{"formula": "Al5Co6Cr", "sg": "Cmmm", "xc": "ML-r2SCAN, quasi-harmonic to first order", "direction-averaged linear expansion coefficient αL(300 K) computed with the r2SCAN functional [ppm/K]": 10}
{"formula": "Ni16Y6B7", "sg": "Fm-3m", "xc": "ML-r2SCAN, quasi-harmonic to first order", "direction-averaged linear expansion coefficient αL(300 K) computed with the r2SCAN functional [ppm/K]": 10}
{"formula": "Hf8MnZn4Co8Ru3", "sg": "Cmmm", "xc": "ML-r2SCAN, quasi-harmonic to first order", "direction-averaged linear expansion coefficient αL(300 K) computed with the r2SCAN functional [ppm/K]": 9}
{"formula": "CoTi3B", "sg": "P-31m", "xc": "ML-r²SCAN", "average linear thermal expansion coefficient at room temperature [ppm/K]": 8}
{"formula": "Ti3Ac2Tl2O10", "sg": "I4/mmm", "xc": "ML-r²SCAN", "average linear thermal expansion coefficient at room temperature [ppm/K]": 12}
{"formula": "Rh10MoCuCo", "sg": "R3m", "xc": "ML-r²SCAN", "average linear thermal expansion coefficient at room temperature [ppm/K]": 9}
{"formula": "ordered Ba0.75Sr2.25PtSe2", "sg": "P21/c", "xc": "ML-r2SCAN, quasi-harmonic to first order", "direction-averaged linear expansion coefficient αL(300 K) computed with the r2SCAN functional [ppm/K]": 14}
{"formula": "Ag2SrSi2", "sg": "I4/mmm", "xc": "ML-r²SCAN", "average linear thermal expansion coefficient at room temperature [ppm/K]": 16}
{"formula": "Zn3Cu8Si", "sg": "P1", "xc": "ML-r2SCAN, quasi-harmonic to first order", "direction-averaged linear expansion coefficient αL(300 K) computed with the r2SCAN functional [ppm/K]": 18}
{"formula": "Ga3CoO6", "sg": "P21/m", "xc": "ML-r2SCAN+U", "average linear thermal expansion coefficient at room temperature [ppm/K]": 6}
{"formula": "CaIr6B4", "sg": "P6/mmm", "xc": "ML-r2SCAN, quasi-harmonic to first order", "direction-averaged linear expansion coefficient αL(300 K) computed with the r2SCAN functional [ppm/K]": 6}
{"formula": "V2P3", "sg": "Cmcm", "xc": "ML-r²SCAN", "average linear thermal expansion coefficient at room temperature [ppm/K]": 9}
{"formula": "La2AlIrO6", "sg": "P21/c", "xc": "ML-r²SCAN", "average linear thermal expansion coefficient at room temperature [ppm/K]": 7}
{"formula": "BiH4C2NO", "sg": "P-1", "xc": "ML-r2SCAN, quasi-harmonic to first order", "direction-averaged linear expansion coefficient αL(300 K) computed with the r2SCAN functional [ppm/K]": 21}
{"formula": "RhNiCuAl2", "sg": "P4/mmm", "xc": "ML-r2SCAN, quasi-harmonic to first order", "direction-averaged linear expansion coefficient αL(300 K) computed with the r2SCAN functional [ppm/K]": 11}
{"formula": "TaMnB2", "sg": "R-3m", "xc": "ML-r²SCAN", "average linear thermal expansion coefficient at room temperature [ppm/K]": 6}
{"formula": "FeP2IrW", "sg": "P1", "xc": "ML-r²SCAN", "average linear thermal expansion coefficient at room temperature [ppm/K]": 7}
{"formula": "PrK2Sb3O10", "sg": "P23", "xc": "ML-r2SCAN, quasi-harmonic to first order", "direction-averaged linear expansion coefficient αL(300 K) computed with the r2SCAN functional [ppm/K]": 8}
{"formula": "MoLiAsS", "sg": "R3m", "xc": "ML-r2SCAN+rVV10", "average linear thermal expansion coefficient at room temperature [ppm/K]": 11}
{"formula": "B3AlN4", "sg": "Pm", "xc": "ML-r2SCAN, quasi-harmonic to first order", "direction-averaged linear expansion coefficient αL(300 K) computed with the r2SCAN functional [ppm/K]": 3}
{"formula": "ScBaRbSi3O9", "sg": "P21/c", "xc": "ML-r2SCAN+U", "average linear thermal expansion coefficient at room temperature [ppm/K]": 9}
{"formula": "CoN", "sg": "R3", "xc": "ML-r2SCAN, quasi-harmonic to first order", "direction-averaged linear expansion coefficient αL(300 K) computed with the r2SCAN functional [ppm/K]": 5}
{"formula": "GaTiAs", "sg": "Immm", "xc": "ML-r2SCAN, quasi-harmonic to first order", "direction-averaged linear expansion coefficient αL(300 K) computed with the r2SCAN functional [ppm/K]": 13}
{"formula": "Hf5VMg2B2", "sg": "Pmmm", "xc": "ML-r2SCAN, quasi-harmonic to first order", "direction-averaged linear expansion coefficient αL(300 K) computed with the r2SCAN functional [ppm/K]": 8}
{"formula": "Au2V3Ti3", "sg": "Pmm2", "xc": "ML-r2SCAN, quasi-harmonic to first order", "direction-averaged linear expansion coefficient αL(300 K) computed with the r2SCAN functional [ppm/K]": 9}
{"formula": "Pd4Al", "sg": "Cmmm", "xc": "ML-r2SCAN, quasi-harmonic to first order", "direction-averaged linear expansion coefficient αL(300 K) computed with the r2SCAN functional [ppm/K]": 12}
{"formula": "GaMg23Sr6", "sg": "Fm-3m", "xc": "ML-r2SCAN, quasi-harmonic to first order", "direction-averaged linear expansion coefficient αL(300 K) computed with the r2SCAN functional [ppm/K]": 19}
{"formula": "InHf6Sb", "sg": "Pm-3", "xc": "ML-r2SCAN, quasi-harmonic to first order", "direction-averaged linear expansion coefficient αL(300 K) computed with the r2SCAN functional [ppm/K]": 8}
{"formula": "Mg2SnSiP4", "sg": "I-4", "xc": "ML-r2SCAN, quasi-harmonic to first order", "direction-averaged linear expansion coefficient αL(300 K) computed with the r2SCAN functional [ppm/K]": 4}
{"formula": "Ga2S3", "sg": "C222", "xc": "ML-r²SCAN", "average linear thermal expansion coefficient at room temperature [ppm/K]": 9}
{"formula": "ordered GeTe0.75S0.25", "sg": "R3m", "xc": "ML-r2SCAN+rVV10", "average linear thermal expansion coefficient at room temperature [ppm/K]": 14}
{"formula": "LaNi2As2", "sg": "P4/nmm", "xc": "ML-r2SCAN, quasi-harmonic to first order", "direction-averaged linear expansion coefficient αL(300 K) computed with the r2SCAN functional [ppm/K]": 14}